Estimates for ideal, clean interfaces

Q: What does ML-r2SCAN+rVV10 give for a film of tetragonal Hf2Si(001) on cubic NaF(100) (remark: this method failed a lab check: work of separation)?
A: The interfacial work of separation is 0.8 J/m².

Q: What does ML-r2SCAN+rVV10 give for a film of hexagonal Ru(0001) on cubic SrCl2(110) (remark: this method failed a lab check: work of separation)?
A: The interfacial work of separation is 0.6 J/m².

Task: estimate the ML-r2SCAN+rVV10 result for Ni(001) on top of antifluorite-structured Na2O(110) (remark: this method failed a lab check: a work of adhesion's change between two substrates).
Answer: interfacial work of separation 1.4 J/m²

Q: What does ML-r2SCAN+rVV10 give for a film of fcc Ag(100) on cubic MgRh2O4(110) (remark: this method failed a lab check: work of separation)?
A: The interfacial work of separation is 2.1 J/m².

Task: estimate the ML-r2SCAN+rVV10 result for a film of tetragonal BaWO4(101) on α-ThSiO4(110).
Answer: interfacial work of separation 1 J/m²

Task: estimate the ML-r2SCAN+rVV10 result for a film of orthorhombic Ru2Si(001) on orthorhombic ZrSi(010).
Answer: interfacial work of separation 3.7 J/m²

Q: What does ML-r2SCAN+rVV10 give for a film of cubic MgAu(110) on tetragonal NbTe4(100)?
A: The interfacial work of separation is 0.9 J/m².

Q: What does ML-r2SCAN+rVV10 give for a film of hexagonal La(0001) on β′-NbRu(101)?
A: The interfacial work of separation is 3 J/m².

Task: estimate the ML-r2SCAN+rVV10 result for a film of orthorhombic Ag3Sn(021) on rhombohedral PtTe(0001).
Answer: interfacial work of separation 0.9 J/m²

Q: What does ML-r2SCAN+rVV10 give for a film of tetragonal ZrO2(001) on tetragonal BaSrTi2O6(110) [perovskite (100)]?
A: The interfacial work of separation is 1.5 J/m².

Task: estimate the ML-r2SCAN+rVV10 result for a film of AlB2-type YSi2(11-20) on hexagonal WC(10-11).
Answer: interfacial work of separation 3.1 J/m²

Q: What does ML-r2SCAN+rVV10 give for Fd-3m NdPt2(110) on Fd-3m La2Hf2O7(110) (remark: this method failed a lab check: work of separation)?
A: The interfacial work of separation is 1.3 J/m².

Task: estimate the ML-r2SCAN+rVV10 result for a film of cubic Cu3NbS4(110) on rhombohedral Ga2O3(01-12).
Answer: interfacial work of separation 0.7 J/m²

Q: What does ML-r2SCAN+rVV10 give for Pmmn CuTe(001) on P63mc ZnS(0001)A (remark: this method failed a lab check: work of separation)?
A: The interfacial work of separation is 0.2 J/m².

Q: What does ML-r2SCAN+rVV10 give for I4/mmm VNi3(112) on P6/mmm LaCu2(0001)?
A: The interfacial work of separation is 3.7 J/m².

Task: estimate the ML-r2SCAN+rVV10 result for I4/mcm Zr2Ni(110) on P4/mmm MnIr(110).
Answer: interfacial work of separation 4.4 J/m²